Properties predicted by machine learning for known or invented materials (not simulated directly):

Q: What does ML-r2SCAN+U give for Y8Ti17MnO35 in P1?
A: The estimated energy band gap is 0.9 eV.

Task: estimate the ML-r2SCAN+rVV10 with HSE06 band edges result for monolayer MoTe2 on HfSiS (remark: this method failed a lab check).
Answer: Schottky barrier Φn 1.0 eV

Q: What does ML-HSE06 hybrid DFT give for K2GeSi3O9 in P63/m?
A: The ion-clamped dielectric constant is 2.6.

Task: estimate the ML-HSE06 hybrid DFT result for a Mo vacancy defect (Vac_Mo) in MoSi63 in P-43m (remark: further charges may be stable).
Answer: trap level Et − Ev (-/0) 0.7 eV

Task: estimate the ML-r2SCAN with hybrid band edges result for amorphous Ti0.7Al0.3O1.85 on top of GaN (remark: a learned potential made the glass; this method failed a lab check).
Answer: conduction band offset (Ti0.7Al0.3O1.85 relative to GaN) 0.9 eV

Q: What does ML-r2SCAN+rVV10 give for NaIr2(AsO4)3 in R-3?
A: The E_f is -1.2 eV atom⁻¹.

Q: What does ML-HSE06 hybrid DFT give for ScSb3Te6 in P21/m?
A: The estimated energy band gap is 0.6 eV.

Q: What does ML-r2SCAN+rVV10 with HSE06 band edges give for CuAu(101) in contact with NaTaO3(120)?
A: The Schottky barrier Φn is 0.4 eV.

Task: estimate the ML-r2SCAN+rVV10 result for NaAlSeS in I212121.
Answer: incompressibility 35 GPa

Task: estimate the ML-r2SCAN+rVV10 result for La3Zr2Si2BiTe14 in R-3.
Answer: estimated energy band gap 0.9 eV

Task: estimate the ML-r2SCAN meta-GGA result for RbGaSe2 in R-3m.
Answer: ε(0) 13

Task: estimate the ML-r2SCAN meta-GGA result for KH2VO2 (110) in I41/acd (from the bulk band edges).
Answer: VBM depth below vacuum 4.8 eV

Q: What does an ML model of a dielectric-dependent hybrid + SOC give for KTaO3/La0.5Y0.5Fe0.25Sc0.75O3 on Ca0.5Pb0.5Zr0.5Sn0.5O3(001) (remark: this method failed a lab check)?
A: The valence band lineup (KTaO3 measured from La0.5Y0.5Fe0.25Sc0.75O3) is -0.1 eV.

Task: estimate the ML-r2SCAN meta-GGA result for Zr5AgSn3 in P63/mcm.
Answer: orientation-averaged linear expansion coefficient α(300 K) 9 10⁻⁶/K

Task: estimate the ML-r2SCAN meta-GGA result for Ta6OHf2 (213) in Pnnm.
Answer: work function φ 3.8 eV

Task: estimate the ML-r2SCAN meta-GGA result for Rb2CoCsH6 in P-3m1.
Answer: E_f -0.3 eV atom⁻¹